# Output of a DFT surrogate

We ran ML-r2SCAN meta-GGA on Fe4Cu8Ni3Pd25 [P4/mmm] and found that its Young's modulus is 165 GPa. We ran ML-r²SCAN+U on SrBeV5O11 [P2/m] (at 300 K) and found that its lattice thermal conductivity is 3.8 W/(m K). We ran ML-r²SCAN+rVV10 on CoAl (110) [Pm-3m] deposited on Bi12SiO20 (110) [I23] and found that its shortest distance across is 1.78 Å. We ran ML-r²SCAN shifted to the HSE06 gap on ZnIn2Br4 [Pbam] and found that its onset of direct absorption at 1 per μm is 2.72 eV. When the point defect I_Se in Sc2TeSe2 [R3m] is calculated with ML-r²SCAN+rVV10 with HSE06 band edges (remark: further charges may be stable), the transition level below conduction band (+1/0) is 0.03 eV. When La6As3P2Te [C2/m] is calculated with ML-r²SCAN+rVV10, the interband ε2 (1.25 eV) is 1.25. We ran ML-r²SCAN+rVV10 on a Na (110) coating on WO3 (001) (remark: this method failed a lab check) and found that its contact angle is 4 degrees. When Cs6ZnSi3Sn3PtS14 [P-1] is calculated with ML-r²SCAN with spin–orbit coupling, the r2SCAN gap with the coupling is 2.06 eV. We ran ML-r2SCAN meta-GGA on Pt5CdP [P4/mmm] and found that its reflectance (550 nm) is 61.1 %. When MnPd [P4/mmm] is calculated with ML-r2SCAN meta-GGA, the lowest plasma frequency is 2.38 eV. When O2H6N6 [P2_1/c] is calculated with ML-r²SCAN+rVV10 shifted to the HSE06 gap, the birefringence at 589 nm is 0.31. We ran ML-HSE06 with spin–orbit coupling on the GaAs/In0.5Al0.5As0.75P0.25 heterojunction (substrate: InP(001)) and found that its predicted first layer's gap is 0.66 eV. When Ir2W5Be5 [C2/m] is calculated with ML-r2SCAN meta-GGA, the interband ε2 (1.5 eV) is 35.8. When Hf14InPd7Rh28Au9 [P3m1] is calculated with ML-r2SCAN meta-GGA, the rms Fermi velocity is 3.89 ×10⁵ m/s. When Mg4Ir2Sb [Cmcm] is calculated with ML-r2SCAN meta-GGA, the cohesive energy is 3.78 eV/atom. When Zn3Cu2Fe2O5S2 [I4/mmm] is calculated with ML-r2SCAN meta-GGA, the highest longitudinal phonon frequency at gamma is 707 cm-1. We ran ML-r²SCAN+U on AlFeSi2O7 [C2/m] and found that its log moment slope with log volume is 0.04. We ran ML-r2SCAN meta-GGA on ZnHfNb2O8 [P2] (evaluated at temperature T = 300 K) and found that its lattice thermal conductivity is 3.28 W/(m K). We ran ML-r2SCAN meta-GGA on LaTi4Pd2 [C2] and found that its highest plasma frequency is 2.38 eV. We ran ML-GW (G0W0 from HSE06) on CuAlOS [I2_12_12_1] and found that its predicted least direct gap with spin-orbit coupling is 2.80 eV. We ran ML-r²SCAN+rVV10 on Na2PdSe2 [Immm] and found that its distance to the next conduction band is 2.76 eV. When VPd14Zn [P4/mmm] is calculated with ML-r2SCAN meta-GGA, the density is 11.3 g/cm³. We ran ML-r2SCAN meta-GGA on LiCuP3O9 [P-1] and found that its universal anisotropy index is 1.77. When Mg3In3IrRuPt [I-4m2] is calculated with ML-r2SCAN meta-GGA, the interband ε2 (0.5 eV) is 46.